Estimates for ideal, clean interfaces

| compound | functional | remark | work of separation W_sep [J/m2] |
|---|---|---|---|
| LaGa2(0001) [P6/mmm] grown on technetium(0001) [P63/mmc] | surrogate r²SCAN+rVV10 | - | 3.56 |
| silver(100) [Fm-3m] grown on silver aluminum selenide (103) [I-42d] | surrogate r²SCAN+rVV10 | this method failed a lab check: work of separation | 1.02 |
| Hf5Ge3(10-10) [P63/mcm] grown on molybdenum diselenide (0001) [P63/mmc] | surrogate r²SCAN+rVV10 | this method failed a lab check: work of separation | 1.51 |
| trititanium aluminide (10-10) [P63/mmc] grown on praseodymium(0001) [P63/mmc] | surrogate r²SCAN+rVV10 | - | 2.69 |
| TiGa3(001) [I4/mmm] grown on Zr3Si(100) [P42/n] | surrogate r²SCAN+rVV10 | - | 3.27 |
| iridium(001) on a wolframite-structured indium tantalate (010) substrate | surrogate r²SCAN+rVV10 | this method failed a lab check: a work of adhesion's change between two substrates | 1.69 |
| PtIn2(111) [Fm-3m] grown on MnIr(110) [P4/mmm] | surrogate r²SCAN+rVV10 | - | 2.69 |
| palladium(001) on a zabuyelite-structured lithium carbonate (001) substrate | surrogate r²SCAN+rVV10 | this method failed a lab check: a work of adhesion's change between two substrates | 0.55 |
| diplatinum silicide (112) [I4/mmm] grown on antimony selenide (101) [Pnma] | surrogate r²SCAN+rVV10 | this method failed a lab check: work of separation | 1.07 |
| hafnium(0001) [P63/mmc] grown on NbGa3(101) [I4/mmm] | surrogate r²SCAN+rVV10 | - | 3.64 |
| P6/mmm SrAg5(10-10) on P3121 BaZnO2(10-10) | surrogate r²SCAN+rVV10 | this method failed a lab check: work of separation | 1.56 |
| dinickel boride (101) [I4/mcm] grown on calcium(100) [Fm-3m] | surrogate r²SCAN+rVV10 | - | 2.87 |